These notes report only estimates from a machine-learned model of what the named methods would give, not calculations or measurements. Some random noise has been added.

For the S interstitial placed at the Zr5Pb3-on-Si (001) interface (remark: an idealized interface), the segregation energy per dopant atom expected from ML-r²SCAN is -3.6 eV.
Question: For the Ni–Sc complex (Ni<sub>i</sub>–Sc<sub>i</sub>) in hafnon (HfSiO<sub>4</sub>), what is the binding energy (positive if they attract) (between neutral defects) in ML-HSE? Answer: 0.8 eV.
ML-HSE | Cu<sub>i</sub>–W<sub>Si</sub> in Si-I | binding energy E<sub>b</sub> (isolated defects minus complex) for neutral pair from neutral constituents | 1.4 eV
Applied to the nitrogen interstitial adjacent to the sulfur interstitial in zinc-blende AlAs (F-43m), ML-HSE gives the association energy (neutral defects, positive = bound) as 1.0 eV.
The table lists the ML-HSE binding energy of the complex (neutral defects, energy cost of separating the pair) for the Te_O–Al_i pair in theta-Al2O3 as -1.0 eV.
Next is a substitutional palladium impurity at the silicon site adjacent to a nitrogen interstitial in zinc-blende Si0.5Ge0.5 (ordered arrangement of the alloy atoms), where ML-HSE puts the E_bind (> 0 is attractive) for neutral pair from neutral constituents at 1.1 eV.
Next is a pair made of Nb at an interstitial site and Ru replacing Zn in wurtzite zinc monoxide (P63mc), where ML-HSE puts the binding energy (neutral pair from neutral constituents, > 0 is attractive) at 3.8 eV.
Note on As on O's site next to Cd on In's site in bixbyite In2O3 (Ia-3): Eb for neutral pair from neutral constituents (> 0 is attractive) with ML-HSE is 1.4 eV.
Checked the ML-HSE pair binding energy for neutral defects (positive = bound) for an As substitutional on O neighboring interstitial H in B4 zinc monoxide and got 1.7 eV.
Entry for the (Li_i + Sc_i) complex in diamond cubic Si (Fd-3m): ML-HSE binding energy (positive if they attract) (between neutral defects) = 0.6 eV.
The ML-HSE functional places the pairing energy for neutral defects (positive means attraction) for the complex formed by an interstitial nitrogen atom and a sulfur-on-phosphorus substitution in GaP (gallium phosphide) at 1.8 eV.
